## cubic Al(111) deposited on orthorhombic BaCu₂S₂(001), lattice match 2
ML-r²SCAN+rVV10 with HSE06 band edges results
remark: this method failed a lab check
electron barrier: 1.3 eV

## Co₆Pd₃B [P6₃/mmc]
ML-r2SCAN meta-GGA results
shear modulus: 64 GPa